Approximate values: calculated results with some random noise added.

In approximate r2SCAN with hybrid band edges, the valence-band offset ΔEv (barrier for holes) associated with InAs with an a-Be0.6Ge0.4O1.2N0.13 overlayer (remark: a learned potential made the glass; this method failed its lab check) is about 3.05 eV.
Approximate HSE predicts the Eb (positive = bound) for neutral pair from neutral constituents for Li_Al–Y_Al in aluminum nitride to be 0.05 eV.
If approximate HSE06+SOC is used for the junction between Ge0.4375Si0.5625 and Si0.21875Ge0.6875Sn0.09375, coherently strained to (001)-oriented Ge, the resulting VBO (Si0.5625Ge0.4375 relative to Si0.21875Ge0.6875Sn0.09375) is about -0.39 eV.
For S_C–V_C in 4H-silicon carbide (P63mc, no. 186), approximate r²SCAN gives the relative energy of the most stable configuration found at 4.36 Å separation (q = +2, closest pair set to zero) as about 1.10 eV.
Question: For Se_As or Se_P at the In0.5Ga0.5As/InP(001) interface (1.43×10¹⁴ atoms/cm²), what is the energy of segregation to the interface from within In0.5Ga0.5As in approximate r²SCAN? Answer: about 0.0 eV.
[approximate r²SCAN] The Ea for diffusion for Ru-vacancy-assisted migration of Ru-site Al in ruthenium is 4.43 eV.
The approximate HSE data give the metastable transition level ε(−/2−) measured down from the CBM for As_Si–O_i in α-quartz silica as about 0.49 eV.
For reference, the approximate r2SCAN+rVV10 with HSE06 band edges VBO (ZrO2 relative to V2O5) for P42/nmc ZrO2(101) on P21/m V2O5(001) is 1.44 eV.
This section concerns In0.875Al0.125As0.9375P0.0625/ZnS0.0625Se0.4375Te0.5 on InP(110) (remark: this method failed a lab check: barrier for electrons), whose CBO (ZnS0.0625Se0.4375Te0.5 relative to In0.875Al0.125As0.9375P0.0625) in approximate HSE06+SOC is about 0.75 eV.
This section concerns Si-vacancy-assisted migration of Si-site As in silicon (neutral, unpaired electrons: 1), whose energy of the highest saddle point for an impurity jump in approximate r²SCAN is about 0.83 eV.
If approximate r2SCAN with HSE06 band edges is used for the a-SiO2/AlIr interface (remark: a learned potential made the glass; doubtful), the resulting Schottky barrier Φp is 4.88 eV.
Modelling rhombohedral Ba2PCl (0001)/cubic Li2S (111) with approximate r2SCAN+rVV10 with HSE06 band edges, one finds that the VBO (Ba2PCl relative to Li2S) is 0.97 eV.
For a system consisting of a substitutional As impurity (Ge or Si site) at the Si0.5Ge0.5-on-Si(110) interface (1.19×10¹⁴ atoms/cm²) (remark: the alloy is an ordered stand-in), the approximate HSE energy of segregation to the interface from within Si0.5Ge0.5 is -0.03 eV.
For F_O–N_O in rutile tin dioxide (remark: F_O–N_O(+6) can rearrange into a lower defect; F_O–N_O(+6) may not be converged; F_O–N_O(+5) may not be converged; the host may rearrange around F_O–N_O(+5); the host may rearrange around F_O–N_O(+6)), the transition level ε(6+/5+) measured from the VBM expected from approximate HSE is 0.0 eV.
For the metastable transition level ε(0/−) measured down from the CBM of Ti_Hf–H_i in hafnium silicate (I41/amd, no. 141), approximate HSE yields about 1.17 eV.
Question: For Fe_Ga–Zr_Ga in β-gallium oxide (C2/m, no. 12), what is the Eb (positive = bound) for neutral pair from neutral constituents in approximate HSE? Answer: 0.63 eV.
What does approximate r²SCAN give for the relative energy of the most stable configuration found at 4.82 Å separation (q = 0, closest pair set to zero) of F_O–La_Zr in HZO (Pc, no. 7, atomically ordered alloy)? about 0.16 eV.
We report the approximate HSE06+SOC CBO (Cd0.4375Mg0.5625S0.9375Se0.0625 relative to Ge) for the junction between Ge and Cd0.4375Mg0.5625S0.9375Se0.0625, coherently strained to (110)-oriented Ge (remark: this method failed a lab check: barrier for electrons) as about -0.32 eV.
